Q: What does ML-r²SCAN+SOC give for monoclinic S18H20N4 in Cm, #8?
A: The spin-splitting coefficient αVB is 0.0791 eV Å.

Task: estimate the ML-r²SCAN+rVV10 result for C4H8Cl2CoO2 in C2/c (at 300 K).
Answer: specific-heat-weighted anharmonic phonon linewidth in percent of frequency 5.39

Task: estimate the ML-r2SCAN meta-GGA result for tetragonal PtRh4Ca2Ge3 in P-4m2, #115.
Answer: DOS at EF 0.453 per eV per atom

Q: What does ML-r2SCAN meta-GGA give for Ba2CsSn in P21/m?
A: The universal anisotropy index A^U is 0.98.